{"formula": "TaN(10−10) (tungsten carbide structure) with a Nb(110) overlayer", "xc": "ML-r2SCAN+rVV10", "remark": "this method failed a lab check", "W_sep [J m-2]": 3.82}
{"formula": "LaInO3(010) (orthorhombic perovskite type) with a Ni(111) overlayer", "xc": "ML-r2SCAN+rVV10", "remark": "this method failed a lab check", "W_sep [J m-2]": 2.31}